Estimated by a model fitted to DFT

Calculations on a complex of Mg substituting for Al and substitutional Mn on the Al sublattice in theta-Al2O3 (C2/m) with ML-HSE06 yield a binding energy for all-neutral constituents of 1.9 eV.
Calculations on Ge on Si's site next to interstitial Li in alpha-quartz SiO2 (P3221) with ML-predicted HSE06 yield a binding energy (positive if they attract) (Fermi level at mid-gap) of 0.02 eV.
Calculations on a V_Ga vacancy beside Te on the N site in wurtzite GaN (P63mc) with ML-predicted HSE06 yield a binding energy of the pair in charge state -1 of 3.85 eV.
With ML-predicted HSE06, we obtain for a complex of carbon substituting for oxygen and an I_O substitution in monoclinic HfO2 a pair binding energy (C_O(+4) + I_O(+1) → C_O–I_O(+5)) of 0.28 eV.
Calculations on a complex of aluminum in place of one silicon atom and fluorine replacing a carbon atom in 4H-SiC with ML-predicted HSE06 yield a stabilization energy of the pair in Al_Si(-1) + F_C(+3) → Al_Si–F_C(+2) of 2.29 eV.
Calculations on the Be_i-Ni_i pair in β-Ga2O3 with ML-estimated HSE06 yield a complex binding energy for total charge +3 of -0.77 eV.
With ML-predicted HSE06, we obtain for one Cr atom in an interstitial position in the first coordination shell of a single Y atom replacing Ti in anatase TiO2 a binding energy (attraction positive) for Y_Ti(-1) + Cr_i(+2) → Y_Ti–Cr_i(+1) of 0.32 eV.
Calculations on the As_N-Fe_Al complex in wurtzite AlN (P63mc) with ML-predicted HSE06 yield a binding energy in the neutral charge state of 0.54 eV.
Calculations on Mo at a site normally held by B immediately neighbouring a single Sb atom replacing B in hexagonal BN with ML-predicted HSE06 yield a pair binding energy (Mo_B(+1) + Sb_B(0) → Mo_B–Sb_B(+1)) of 0.81 eV.
With ML-estimated HSE06, we obtain for a nearest-neighbor pair of Te substituting for O and a N atom occupying an O site in monoclinic ZrO2 a Fermi-level-dependent binding energy at mid-gap of 0.37 eV.
With ML-predicted HSE06, we obtain for Na on Sn's site next to Ta on Sn's site in rutile SnO2 (P42/mnm) a complex binding energy for total charge -2 of 1.8 eV.
With ML-predicted HSE06, we obtain for Se on Si's site next to interstitial Cr in diamond cubic Si a binding energy for Se_Si(+1) + Cr_i(+1) → Se_Si–Cr_i(+2) of 0.2 eV.
Calculations on Al on Ga's site next to Si on O's site in crystalline InGaZnO4, with Ga and Zn ordered in rows with ML-estimated HSE06 yield a defect-pair binding energy for Al_Ga(0) + Si_O(+2) → Al_Ga–Si_O(+2) of 0.19 eV.
Calculations on interstitial cobalt beside substitutional zinc on the gallium sublattice in zinc-blende GaAs with ML-HSE06 yield an equilibrium binding energy at mid-gap of 0.45 eV.
Calculations on a nearest-neighbor pair of an extra, interstitial Co atom and substitutional Zn on the Ge sublattice in germanium with surrogate HSE06 yield a binding energy (Fermi level at the valence band's top) of 0.77 eV.
Calculations on vanadium in an interstitial position adjacent to a substitutional beryllium impurity in diamond (carbon) with ML-HSE06 yield an Eb (isolated defects minus complex) for neutral pair from neutral constituents of 7.45 eV.